A fitted model's guesses for materials that may not exist.

ML-r²SCAN run on Y6GaP2S3 (C2/m, #12), neutral yttrium vacancy, under yttrium-rich conditions finished: defect formation energy = 3.29 eV
ML-r²SCAN run on In3Ga9AgPd2Au8 (Pmmn) finished: α_V/3 at 300 K = 15.9 ×10⁻⁶ K⁻¹
ML-r²SCAN run on Mg4Ag3Ga (R-3m, #166) finished: shear modulus μ = 27.3 GPa
ML-HSE run on MgZnSn2As4 (I-4, #82), hydrogen at an interstitial site (remark: further charges may be stable) finished: E(+1/0) - E_VBM = 0.95 eV
ML-r2SCAN+rVV10 with HSE06 band edges run on single-layer ZrNCl/Ag(100) (remark: this method failed a lab check) finished: electron injection barrier = 0.11 eV
ML-r²SCAN run on AgAlCr2O8 (C2/m, #12) finished: electron effective mass = 3.0 mₑ
ML-HSE run on K3InBr4 (I4/mmm, #139) finished: estimated band gap = 3.06 eV
ML-HSE run on BiIrSiS4 (Imma), (110) surface, from the bulk band edges finished: IP = 5.05 eV
ML-r2SCAN+rVV10 with HSE06 band edges run on FeB-type ZrGe(110) contact to orthorhombic Rb2P3(111) (remark: this method failed a lab check) finished: electron injection barrier = 0.64 eV
ML-r2SCAN+U run on magnesium tantalate (Pmn21, #31), (210) slab, from the bulk band edges finished: IP = 7.93 eV
ML-r²SCAN run on EuHAsO4 (P2/c, #13), (21-2) slab finished: work function φ = 3.77 eV
ML-r²SCAN run on Rb2ZrAs2O6 (P-3m1, #164) finished: electron effective mass = 1.19 mₑ
ML-r²SCAN run on amorphous hafnium niobium silicon strontium oxide (Hf0.41Nb0.28Si0.19Sr0.12O2.02) (remark: a learned potential made the glass) finished: ε_s = 14.7
ML-HSE run on MgGa2SnN4 (I-42m) finished: ε_inf = 5.38
ML-r²SCAN run on Sc2TiCoTe7 (C2/m, #12) finished: unscreened plasma frequency = 2.28 eV
ML-r2SCAN+rVV10 run on Tl(0001) on TiC(110) (remark: this method failed a lab check) finished: work of separation = 1.89 J/m²
ML-r²SCAN run on Tl2Cu2P4O13 (P-3, #147) finished: static k value = 11.6
ML-r2SCAN with HSE06's shift run on amorphous yttrium zirconium hafnium oxide (Y0.44Zr0.36Hf0.2O1.78) (remark: a learned potential made the glass; this method failed a lab check) finished: estimated E_Tauc = 5.29 eV
ML-r2SCAN+rVV10 run on amorphous hafnium phosphorus titanium oxide (Hf0.43P0.34Ti0.23O2.17) (remark: a learned potential made the glass) finished: E = 92 GPa
ML-r2SCAN and r2SCAN+rVV10 run on MgBe2ZnSe4 (I-4, #82) finished: static k value = 8.0
ML-r2SCAN with HSE06's shift run on a-AlON (42.3 at.% Al, 46.2 at.% O and 11.5 at.% N) (remark: a learned potential made the glass; this method failed a lab check) finished: estimated E_Tauc = 4.75 eV
ML-r²SCAN run on Sr4CoNbO8 (Cmmm, #65), 300 K finished: k_L (no isotope scattering) = 6.5 W/mK
ML-r²SCAN run on Zr56AlIn7 (P4/mmm, #123) finished: incompressibility = 95 GPa
ML-r²SCAN run on Ca3Al4 (Immm, #71) finished: estimated band gap = 0.00 eV